single-layer MoTe2 contacted by IrO2 (110) by ML-r2SCAN+rVV10 with HSE06 band edges (remark: this method failed a lab check) -> Ec − EF at the interface 1.3 eV
cubic CdS (110)/monoclinic LaTaO4 (001) heterostructure by ML-r2SCAN+rVV10 with HSE06 band edges -> valence band offset Ev(film) − Ev(substrate) 1.5 eV
amorphous Mo56Si44 oxide by ML-DFT-r2SCAN (remark: a learned potential made the glass) -> ε(0) 8
GdTiO3 in Cmcm by ML-r2SCAN, quasi-harmonic to first order -> mean linear thermal expansion coefficient at 300 K from r2SCAN 7 ppm/°C
junction between YInO3 and CaHfxSn1−xO3 (x = 0.5) on LaGa0.75Sc0.25O3(001) by an ML model of a dielectric-dependent hybrid + spin-orbit coupling (remark: this method failed a lab check) -> conduction band offset Ec(second layer) − Ec(first layer) 1.1 eV
monoclinic AlLi2RbC4 in P2_1/m by ML-HSE06, on the structure from r2SCAN+U -> electronic contribution to the dielectric constant 4.7
Sr2Cu9Pt9Rh4 in P3m1 by ML-DFT-r2SCAN -> modulus of rigidity 67 GPa
ScZrTiB6 in P-6m2, (11-23) surface by ML-DFT-r2SCAN -> γ_surf 3.1 J/m2
a-Al0.5Si0.42La0.08O0.91N0.53 by ML-DFT-r2SCAN (remark: a learned potential made the glass) -> estimated energy gap including band tails 3.2 eV
orthorhombic GaCaAgSe3 in C222_1 by ML-DD-r2SCANH with spin-orbit coupling -> estimated VBM–CBM gap 2.2 eV
monoclinic V2NbB2F14 in Cm by ML-DFT-HSE06 -> electronic contribution to the dielectric constant 2.2
cubic Ir2Nd2O7 in Fd-3m by ML-DFT-r2SCAN -> formation energy per atom -2.2 eV atom⁻¹
amorphous Si42P30B28 oxide by ML-r2SCAN with HSE06's shift (remark: a learned potential made the glass; this method failed a lab check) -> estimated Tauc-plot optical bandgap 7.8 eV
monoclinic Li3BO3 in P2/c by ML-DFT-r2SCAN (remark: without LO-TO splitting) -> highest optical phonon frequency at Γ 1345 1/cm
trigonal Pb2CsF5 in P3m1 by ML-r2SCAN+rVV10 -> hole effective mass 2.6 m_0
a-(Al2O3)0.252(SiO2)0.462(Ga2O3)0.147(GeO2)0.14 by ML-r2SCAN+rVV10 (remark: a learned potential made the glass) -> material density 3.2 g/cm3